All values below are estimates from a machine-learned model of what the named method would give, not calculations or measurements. Some random noise has been added.

Going by surrogate DFT-r2SCAN, the solute segregation energy (energy with the dopant at its preferred interface site less that with it in the semiconductor) for Al on a host lattice site at the interface between BaSi (relaxed from COD 2311051) and Ge (111) (remark: an idealized interface) should be -0.47 eV.
The short answer is that the surrogate DFT-r2SCAN segregation energy (dopant energy at the best interface site minus that inside the semiconductor) for Ni2Ga3 on Si (110) with one Ta atom in an interstitial position at the interface (remark: an idealized interface) is -1.90 eV.
The complex binding energy (> 0 is attractive) for neutral defects for Si on Ge's site next to interstitial Al in diamond-cubic Ge (Fd-3m), according to surrogate DFT-HSE06, is 0.41 eV.
We report the surrogate DFT-HSE06 pairing energy (neutral defects, positive means attraction) for a complex of a hafnium substitutional on germanium and a tin substitutional on germanium (Hf_Ge–Sn_Ge) in tetragonal GeO2 as 0.4 eV.
Modelling X1 oxyorthosilicate-structured La2SiO5 (100) covered first with 1.9e14 O atoms per square centimetre and then with Sb (0001) (remark: this method failed a lab check: a work of adhesion's change between two substrates) with surrogate r2SCAN+rVV10, one finds that the relaxed separation work is 0.5 J m⁻².
The surrogate DFT-r2SCAN number for the dopant segregation energy (positive if the dopant prefers the semiconductor interior to every interface site) of interstitial H at the Si (110) face beneath a layer of TiPt3 (relaxed from COD 1539263) (remark: an idealized interface) is -0.9 eV.
[surrogate DFT-r2SCAN] The relaxed interfacial work of separation for the Pd (111)/rutile-structured OsO2 (110) junction incorporating H at 10.0 atoms per nm² (remark: not checked against measurements) is about 1.1 J m⁻².
Result for magnesium at a substitutional site adjacent to iron at a substitutional site in Ge, surrogate DFT-HSE06 level, pair binding energy for neutral defects (energy cost of separating the pair): about 0.9 eV.
Our surrogate DFT-r2SCAN estimate of the bulk-to-interface segregation energy for the Ga-on-Si substitution placed at the Ti3Sb-on-Si (100) interface (remark: an idealized interface) is -1.1 eV.
Entry for the Pd2Ga/Si (110) interface with N at an interstitial site (remark: an idealized interface): surrogate DFT-r2SCAN interfacial segregation energy = -1.1 eV.
We consider Bi on O's site next to Zn on Ti's site in anatase TiO2 (I41/amd), for which the surrogate DFT-HSE06 Eb (energy cost of separating the pair) for neutral defects is 4.4 eV.
Surrogate DFT-HSE06 | an O interstitial defect next to a Sc-for-Ca substitution in CaF$_2$ (Fm$\bar{3}$m, no. 225) | binding energy E$_b$ (neutral defects, > 0 is attractive) | 5.6 eV
In this work, the neutral-interstitial binding energy for diamond cubic Si (Fd-3m) containing the W_i defect attached to the vacancy-centred N4V cluster at the surrogate DFT-HSE06 level is about -0.3 eV.
If surrogate r2SCAN+rVV10 is used for SrO-terminated cubic perovskite-structured SrTiO3 (001) covered first with H at 11.9 atoms per nm² and then with Cu (111) (remark: this method failed a lab check: a work of adhesion's change between two substrates), the resulting interfacial work of separation (both surfaces relaxed, impurity retained by the one that binds it more strongly) is 1.0 J m⁻².
Entry for the (Sc_{Si} + Pd_{i}) complex in β-trisilicon tetranitride: surrogate DFT-HSE06 binding energy (positive if they attract) (between neutral defects) = about 3.63 eV.
In surrogate DFT-HSE06, the binding energy (positive if they attract) (between neutral defects) associated with the Cd<sub>Si</sub>-La<sub>Ge</sub> associate in zinc-blende Si<sub>0.5</sub>Ge<sub>0.5</sub> (F-43m, alloy with ordered site occupancy) is 1.6 eV.
